In0.625Ga0.375As/InP on GaAs(001) by ML-HSE06+SOC (remark: this method failed a lab check) → conduction band lineup (InP measured from In<sub>0.625</sub>Ga<sub>0.375</sub>As) 0.3 eV
Al<sub>0.6875</sub>Ga<sub>0.3125</sub>As<sub>0.9375</sub>Sb<sub>0.0625</sub>/SiGe (96.875% Ge) heterojunction on a (110) GaAs<sub>0.8125</sub>Sb<sub>0.1875</sub> substrate by ML-HSE06+SOC (remark: this method failed a lab check) → conduction band lineup (Si<sub>0.03125</sub>Ge<sub>0.96875</sub> measured from Al<sub>0.6875</sub>Ga<sub>0.3125</sub>As<sub>0.9375</sub>Sb<sub>0.0625</sub>) -0.5 eV
In0.1875Ga0.8125As0.25Sb0.75/In0.4375Al0.5625As on In0.125Al0.875Sb(001) by ML-HSE06+SOC (remark: this method failed a lab check) → conduction band lineup (In<sub>0.4375</sub>Al<sub>0.5625</sub>As measured from In<sub>0.1875</sub>Ga<sub>0.8125</sub>As<sub>0.25</sub>Sb<sub>0.75</sub>) 0.2 eV
In0.75Ga0.25As0.875P0.125/In0.875Al0.125As0.3125P0.6875 on GaAs(001) by ML-HSE06+SOC (remark: this method failed a lab check) → conduction band lineup (In<sub>0.875</sub>Al<sub>0.125</sub>As<sub>0.3125</sub>P<sub>0.6875</sub> measured from In<sub>0.75</sub>Ga<sub>0.25</sub>As<sub>0.875</sub>P<sub>0.125</sub>) 0.4 eV
InGaAs (50% In)/InAlAs (31.25% In) heterojunction on a (001) AlAs<sub>0.3125</sub>Sb<sub>0.6875</sub> substrate by ML-HSE06+SOC (remark: this method failed a lab check) → conduction band lineup (In<sub>0.3125</sub>Al<sub>0.6875</sub>As measured from In<sub>0.5</sub>Ga<sub>0.5</sub>As) 0.8 eV
InGaP (18.75% In)/GaAsP (93.75% P) heterojunction on a (001) GaAs substrate by ML-HSE06+SOC (remark: this method failed a lab check) → conduction band lineup (GaAs<sub>0.0625</sub>P<sub>0.9375</sub> measured from In<sub>0.1875</sub>Ga<sub>0.8125</sub>P) -0.2 eV
SiGe (87.5% Ge)/SiGe (34.375% Ge) heterojunction on a (001) Ge substrate by ML-HSE06+SOC (remark: this method failed a lab check) → conduction band lineup (Si<sub>0.65625</sub>Ge<sub>0.34375</sub> measured from Si<sub>0.125</sub>Ge<sub>0.875</sub>) -0.5 eV
ZnCdSe (50% Zn)/aluminum arsenide heterojunction on a (001) GaAs substrate by ML-HSE06+SOC (remark: this method failed a lab check) → conduction band lineup (AlAs measured from Zn<sub>0.5</sub>Cd<sub>0.5</sub>Se) 0.6 eV
ZnMgSe (37.5% Zn)/GaAsSb (37.5% Sb) heterojunction on a (001) InP substrate by ML-HSE06+SOC (remark: this method failed a lab check) → conduction band lineup (GaAs<sub>0.625</sub>Sb<sub>0.375</sub> measured from Zn<sub>0.375</sub>Mg<sub>0.625</sub>Se) -0.4 eV
SiGe (93.75% Ge)/SiGe (68.75% Ge) heterojunction on a (001) Si<sub>0.375</sub>Ge<sub>0.625</sub> substrate by ML-HSE06+SOC (remark: this method failed a lab check) → conduction band lineup (Si<sub>0.3125</sub>Ge<sub>0.6875</sub> measured from Si<sub>0.0625</sub>Ge<sub>0.9375</sub>) -0.1 eV
GaAsSb (68.75% Sb)/InAlP (87.5% In) heterojunction on a (001) GaSb substrate by ML-HSE06+SOC (remark: this method failed a lab check) → conduction band lineup (In<sub>0.875</sub>Al<sub>0.125</sub>P measured from GaAs<sub>0.3125</sub>Sb<sub>0.6875</sub>) 0.1 eV
ZnCdSe (43.75% Zn)/In<sub>0.5</sub>Al<sub>0.1875</sub>Ga<sub>0.3125</sub>As<sub>0.5</sub>Sb<sub>0.5</sub> heterojunction on a (001) Zn<sub>0.625</sub>Cd<sub>0.375</sub>Se substrate by ML-HSE06+SOC (remark: this method failed a lab check) → conduction band lineup (In<sub>0.5</sub>Al<sub>0.1875</sub>Ga<sub>0.3125</sub>As<sub>0.5</sub>Sb<sub>0.5</sub> measured from Zn<sub>0.4375</sub>Cd<sub>0.5625</sub>Se) 0.3 eV